{"compound": "Lu6MoO12", "space_group": "R-3", "system": "at 300 K", "method": "ML-r²SCAN", "cutoff frequency for 50% of the phonon heat transport [cm-1]": 47.7}
{"compound": "ScPSe₃Te", "space_group": "C2/m, #12", "system": "evaluated at temperature T = 300 K", "method": "ML-r2SCAN+rVV10", "cutoff frequency for 50% of the phonon heat transport [cm-1]": 30.6}
{"compound": "Cr₂Ti₃GeO₁₁", "space_group": "P1̄, #2", "system": "evaluated at temperature T = 300 K", "method": "ML-r2SCAN+U", "cutoff frequency for 50% of the phonon heat transport [cm-1]": 88.9}
{"compound": "CsCaSb", "space_group": "P4/nmm, #129", "system": "evaluated at temperature T = 300 K", "method": "ML-r2SCAN+rVV10", "cutoff frequency for 50% of the phonon heat transport [cm-1]": 36.5}
{"compound": "TaPtAl", "space_group": "F4̄3m, #216", "system": "evaluated at temperature T = 300 K", "method": "ML-r²SCAN", "cutoff frequency for 50% of the phonon heat transport [cm-1]": 76.0}
{"compound": "CoMnSb₄S₈", "space_group": "F4̄3m, #216", "system": "evaluated at temperature T = 300 K", "method": "ML-r²SCAN", "cutoff frequency for 50% of the phonon heat transport [cm-1]": 32.3}
{"compound": "TmLiTe2", "space_group": "P-421m", "system": "at 300 K", "method": "ML-r2SCAN+rVV10", "cutoff frequency for 50% of the phonon heat transport [cm-1]": 33.4}
{"compound": "BaBi₂Sc₂O₇", "space_group": "Pnma, #62", "system": "evaluated at temperature T = 300 K", "method": "ML-r²SCAN", "cutoff frequency for 50% of the phonon heat transport [cm-1]": 39.9}
{"compound": "Cu2CoScO5", "space_group": "Cmce", "system": "at 300 K", "method": "ML-r2SCAN+U", "cutoff frequency for 50% of the phonon heat transport [cm-1]": 75.8}
{"compound": "Ca₆Ga₂Si₃O₁₅", "space_group": "C2, #5", "system": "evaluated at temperature T = 300 K", "method": "ML-r²SCAN", "cutoff frequency for 50% of the phonon heat transport [cm-1]": 73.1}
{"compound": "NaMgAs", "space_group": "P4/nmm, #129", "system": "evaluated at temperature T = 300 K", "method": "ML-r²SCAN", "cutoff frequency for 50% of the phonon heat transport [cm-1]": 70.4}
{"compound": "K₂Ti₆O₁₃", "space_group": "C2/m, #12", "system": "evaluated at temperature T = 300 K", "method": "ML-r²SCAN", "cutoff frequency for 50% of the phonon heat transport [cm-1]": 72.4}